ML-r²SCAN+rVV10 gives a dilute Ge solute in Ni [P63/mmc] a heat of solution ΔH_sol from the pure element of -0.75 eV.
ML-r²SCAN+rVV10 predicts that a-Ga–Sn–In–O (14.3 at.% Ga, 12 at.% Sn, 11.3 at.% In and 62.4 at.% O) (remark: a learned potential made the glass) has a formation energy per atom (E_form) of -1.85 eV per atom.
ML-r2SCAN meta-GGA predicts that a Ta3Ni4WTe4(11-1) slab [P2/m] has a work function Φ of 4.38 eV.
ML-r²SCAN+rVV10 gives orthorhombic Sn2S3(001) deposited on monoclinic CoGe(100) (remark: this method failed a lab check) a work of separation W_sep of 1.07 J m-2.
ML-r²SCAN with HSE06's shift predicts that a-Y–Al–Hf–Zr–O (12.7 at.% Y, 11.2 at.% Al, 10.8 at.% Hf, 2.6 at.% Zr and 62.7 at.% O) (remark: a learned potential made the glass; this method failed a lab check) has a predicted Tauc bandgap E_g of 5.58 eV.
ML-r2SCAN meta-GGA predicts that a-CoNbFeB (atomic ratio Co:Nb:Fe:B = 24:19:13:44) (remark: a learned potential made the glass) has a material density of 7.46 g/cc.
an ML model of a dielectric-dependent hybrid + SOC predicts that the β-Al0.5In0.25Ga1.25O3/β-(Al0.75Ga0.25)2O3 heterojunction (substrate: β-In0.25Ga1.75O3(001)) (remark: this method failed a lab check) has a conduction band offset E_c(β-Al1.5Ga0.5O3) − E_c(β-Al0.5In0.25Ga1.25O3) of 0.97 eV.
an ML model of a learned potential predicts that amorphous Si75Mg25 oxynitride with 10% N has a mass density ρ_m of 2.47 g/cc.